Ga2AuAl(101) surface (space group P4/mmm, #123) by ML-r2SCAN meta-GGA => surface energy 0.58 J/m^2
MnGa12H12 (space group C2/m, #12) by ML-HSEsol => predicted bandgap energy 1.03 eV
Sr in Ru at 650 K by ML-r2SCAN meta-GGA => segregation free energy at grain boundaries (ΔF_seg) -1.67 eV
Na2BeSnSe4 (space group I-4), Be and Sn on each other's sites, charge: 0 by ML-r²SCAN+rVV10 => energy required to interchange two atoms on nearby lattice sites 1.12 eV
Li2Te (dilithium telluride) (space group Fm-3m, #225) by ML-r²SCAN+U and HSE06 => clamped-ion dielectric permittivity ε(∞) 4.56
Ba3MnIr2O9 (space group P-31m, #162) by ML-r²SCAN+U => elastic shear modulus 58 GPa
ScIn2Sn (space group P4/mmm), (111) surface by ML-RPBE => E_ads(H) from RPBE 0.22 eV
MnSnSb2O8 (space group Cmmm, #65) by ML-HSE06 hybrid DFT => predicted bandgap energy 0.79 eV
amorphous Ge30Se62Te8 by ML-r²SCAN+rVV10 (remark: a learned potential made the glass) => volumetric mass density 4.26 g cm⁻³
Hf2O(PO4)2 (space group C2/m), (001) surface, from the bulk band edges by ML-HSE06 hybrid DFT => ionization potential 7.53 eV
PaNi6Os2Pd3 (space group I4_132, #214) by ML-r2SCAN meta-GGA => predicted bandgap energy 0.00 eV
Cs2ZnSn (space group Cmcm) by ML-GW (G₀W₀@r²SCAN) => predicted bandgap energy 1.14 eV